Values estimated by a neural network for real and hypothetical materials (not simulated directly)

[ML-r2SCAN+rVV10 with HSE06 band edges] rock salt-type NaF (110)/Re (0001) interface: electron barrier = 3.28 eV
[ML-r2SCAN+rVV10 with HSE06 band edges] CoAl(110) on LiNbO3(11−20) (lithium niobate structure): electron barrier = 0.90 eV
[ML-r2SCAN+rVV10 with HSE06 band edges] β-YF3-type YF3 (010)/Pt3Sn (111) interface: electron barrier = 4.38 eV
[ML-r2SCAN+rVV10 with HSE06 band edges] M′-fergusonite-type YTaO4 (−111)/Nb (110) interface: electron barrier = 1.44 eV
[ML-r2SCAN+rVV10 with HSE06 band edges] Ru(0001) on NaF(001) (rock salt structure): electron barrier = 4.35 eV
[ML-r2SCAN+rVV10 with HSE06 band edges] matlockite-type LaOBr (001)/Ni (001) interface: electron barrier = 1.42 eV
[ML-r2SCAN+rVV10 with HSE06 band edges] Fe(110) on ZrO2(111) (baddeleyite structure): electron barrier = 1.27 eV
[ML-r2SCAN+rVV10 with HSE06 band edges] Ga2O3 (100) (β-gallia type)/Ca (001) interface: electron barrier = -0.24 eV
[ML-r2SCAN+rVV10 with HSE06 band edges] olivine-type BeAl2O4 (101)/Ta (110) interface: electron barrier = 3.99 eV
[ML-r2SCAN+rVV10 with HSE06 band edges] wolframite-type MgWO4 (−111)/Zr (0001) interface: electron barrier = 0.65 eV
[ML-r2SCAN+rVV10 with HSE06 band edges] HfO2 (111) (baddeleyite type)/Ce (001) interface: electron barrier = 1.09 eV
[ML-r2SCAN+rVV10 with HSE06 band edges] β-NaFeO2-type LiGaO2 (100)/Cu (111) interface: electron barrier = 1.95 eV